Output of a DFT surrogate (not simulated directly).

At the ML model of a dielectric-dependent hybrid + spin-orbit coupling level, β-Al0.5In0.5GaO3/β-Al1.25In0.5Ga0.25O3 on β-In0.25Ga1.75O3(010) (remark: this method failed a lab check) shows an E_v(first layer) - E_v(second layer) of 0.33 eV.

According to an ML model of a dielectric-dependent hybrid + spin-orbit coupling, the interface of KNbO₃ with Ba₀.₅Sr₀.₅Hf₀.₇₅Ti₀.₂₅O₃ (substrate: Sr₀.₅Pb₀.₅SnO₃(001)) (remark: this method failed a lab check) has an E_v(first layer) - E_v(second layer) of 0.43 eV.

At the ML model of a dielectric-dependent hybrid + spin-orbit coupling level, SrZrO3/Na0.5Ag0.5SbO3 on SrZrO3(001) (remark: this method failed a lab check) shows an E_v(first layer) - E_v(second layer) of -1.05 eV.

At the ML model of a dielectric-dependent hybrid + spin-orbit coupling level, the interface of LaLuO₃ with BaTiO₃ (substrate: LaLu₀.₇₅Y₀.₂₅O₃(001)) (remark: this method failed a lab check) shows an E_v(first layer) - E_v(second layer) of -0.14 eV.

At the ML model of a dielectric-dependent hybrid + spin-orbit coupling level, the interface of β-Al₀.₂₅In₀.₅Ga₁.₂₅O₃ with β-(AlₓGa₁₋ₓ)₂O₃ (x = 0.125) (substrate: β-Al₀.₂₅In₀.₅Ga₁.₂₅O₃(2̄01)) (remark: this method failed a lab check) shows an E_v(first layer) - E_v(second layer) of 0.21 eV.

At the ML model of a dielectric-dependent hybrid + spin-orbit coupling level, the interface of β-Al₂O₃ with β-(AlₓGa₁₋ₓ)₂O₃ (x = 0.125) (substrate: β-Ga₂O₃(001)) (remark: this method failed a lab check) shows an E_v(first layer) - E_v(second layer) of -0.29 eV.

According to an ML model of a dielectric-dependent hybrid + spin-orbit coupling, the interface of CaSnO₃ with Sr₀.₅Pb₀.₅Sn₀.₇₅Ge₀.₂₅O₃ (substrate: SrTiO₃(001)) (remark: this method failed a lab check) has an E_v(first layer) - E_v(second layer) of -1.37 eV.

At the ML model of a dielectric-dependent hybrid + spin-orbit coupling level, the interface of β-(InₓGa₁₋ₓ)₂O₃ (x = 0.125) with β-AlInₓGa₁₋ₓO₃ (x = 0.25) (substrate: β-Al₁.₅In₀.₅O₃(010)) (remark: this method failed a lab check) shows an E_v(first layer) - E_v(second layer) of 0.06 eV.

At the ML model of a dielectric-dependent hybrid + spin-orbit coupling level, the interface of β-AlₓIn₁₋ₓGaO₃ (x = 0.75) with β-(InₓGa₁₋ₓ)₂O₃ (x = 0.25) (substrate: β-Al₀.₅Ga₁.₅O₃(010)) (remark: this method failed a lab check) shows an E_v(first layer) - E_v(second layer) of -0.04 eV.

According to an ML model of a dielectric-dependent hybrid + spin-orbit coupling, the interface of K₀.₅Na₀.₅Nb₀.₅Sb₀.₅O₃ with PbZrO₃ (substrate: AgTaO₃(001)) (remark: this method failed a lab check) has an E_v(first layer) - E_v(second layer) of -1.38 eV.

At the ML model of a dielectric-dependent hybrid + spin-orbit coupling level, the interface of PbZrₓSn₁₋ₓO₃ (x = 0.75) with BaₓSr₁₋ₓTiO₃ (x = 0.5) (substrate: Ba₀.₅Sr₀.₅TiO₃(001)) (remark: this method failed a lab check) shows an E_v(first layer) - E_v(second layer) of 0.46 eV.

According to an ML model of a dielectric-dependent hybrid + spin-orbit coupling, the interface of BaₓPb₁₋ₓZrO₃ (x = 0.5) with SrZrO₃ (substrate: Ba₀.₅Pb₀.₅Hf₀.₇₅Ge₀.₂₅O₃(001)) (remark: this method failed a lab check) has an E_v(first layer) - E_v(second layer) of 0.99 eV.